BaCuSiTe₃ in Pc, temperature: 300 K
functional: ML-r2SCAN+rVV10
k_L (no isotope scattering): 0.43 W/(m K)

a-Si₀.₆₆Y₀.₂₈B₀.₀₆O₀.₇₃₂N₀.₇₃₂
functional: ML-r2SCAN
remark: a learned potential made the glass
static relative permittivity ε_r: 10.6

GeS in R3̄
functional: ML-r2SCAN+rVV10
r2SCAN-BTE orientationally averaged lattice thermal conductivity at 300 K in the isotopically pure limit: 4.4 W/(m K)

hexagonal In₂Se₃ (101̄0) on cubic NiAl (110)
functional: ML-r2SCAN+rVV10
remark: this method failed a lab check
W_sep: 1.13 J/m2

Ag₃O₂₄Ru₂S₆Sb in P1
functional: ML-r2SCAN+U
estimated bandgap energy: 1.32 eV

GaGe₅Nb₂ in P4/mmm, (001) facet
functional: ML-r2SCAN
E_vac − E_F: 4.44 eV

Ca4Mg4Fe3H22 in P-43m
functional: ML-r2SCAN
incompressibility: 69 GPa

CsIn₂KSb₈ in C2
functional: ML-HSE06
electronic contribution to the dielectric constant: 9.8

SbAlO3 in Pnma, (101) surface
functional: ML-r2SCAN+rVV10
surface energy γ: 0.60 J/m2

Al₂O₅Si in P1̄, scandium dopant on an aluminum site
functional: ML-r2SCAN with HSE06 band edges
remark: further charges may be stable
(1+/0) defect level above the top of the valence band: 0.79 eV

a-Si₆₇H₁₄Fe₁₁O₈ (2.040 g/cc)
functional: ML-r2SCAN+rVV10
remark: a learned potential made the glass
formation energy per atom: -0.16 eV per atom

amorphous Al₄₁Ag₅₉ alloy
functional: ML-r2SCAN+rVV10
remark: a learned potential made the glass
modulus of elasticity in tension: 76 GPa

BaSe₂Zn in P4₂/m
functional: ML-r2SCAN+rVV10
estimated bandgap energy: 2.19 eV

Ti₂Ga₃ deposited on ZnO (0001̄)
functional: ML-r2SCAN
interface energy: -1.65 J/m2

Zr8VGaPb3N7 in P-4m2
functional: ML-r2SCAN
estimated bandgap energy: 0.00 eV

AgH₃NO₃P in P6₃, hydrogen-site vacancy
functional: ML-HSE06
remark: further charges may be stable
(0/1−) defect level above the top of the valence band: 1.34 eV

I₂S₂Zr in P1̄
functional: ML-r2SCAN+rVV10
conduction-band effective mass: 3.2 m_0

AuScTe₃ in P2/m, (102̄) facet
functional: an ML model of the study of adsorption in HSE06+D4 (starting from r2SCAN's structures)
OH adsorption energy (HSE06+D4): 0.00 eV

β-Ga₂O₃/β-Ga₀.₇₅Al₁.₂₅O₃, strained to β-Al₀.₇₅Ga₁.₂₅O₃ (001)
functional: an ML model of a dielectric-dependent hybrid with spin–orbit coupling
remark: this method failed a lab check
band offset VBM(β-Ga₂O₃) − VBM(β-Al₁.₂₅Ga₀.₇₅O₃): 0.20 eV

CaO₃PtTe in Pnma
functional: ML-HSE06
electronic contribution to the dielectric constant: 5.54

amorphous Y39As33Sc28 oxide
functional: ML-HSE06
remark: a learned potential made the glass
estimated electronic gap counting tail states: 4.97 eV

GaZr in P4/mmm, (110) facet
functional: ML-r2SCAN
E_vac − E_F: 3.78 eV

CdNbO₆Ta in Cm
functional: ML-r2SCAN
effective mass of a hole (m*_h): 2.54 m_0

amorphous 71Ta₂O₅–29La₂O₃ (mol%)
functional: ML-r2SCAN with HSE06's shift
remark: a learned potential made the glass; this method failed a lab check
estimated Tauc optical gap: 4.87 eV